# Machine-learning estimates for known or invented materials

- Cd₂Sr₃Sb₄P₁₄ (P1): ML-r2SCAN meta-GGA vibrational Helmholtz free energy at 100 K 34.2 meV per atom
- Mn₂CrB₆ (Immm), neutral B monovacancy, B-rich: ML-r2SCAN meta-GGA ΔM_tot 0.11 Bohr magnetons